Estimated by a model fitted to DFT

## polar orthorhombic HfO2, complex of one Al atom in place of a host Hf atom and the Cr interstitial at nearest-neighbour separation
ML-estimated HSE06 results
remark: shallow levels aren't counted
position of the -3/-4 level above the VBM: 6.07 eV

## HfZrO4 [Pc], Ge on Hf's site next to W on Hf's site, an ordered alloy
ML-HSE06 results
pair binding energy for a Fermi level at the host's own trapped hole's level: 0.16 eV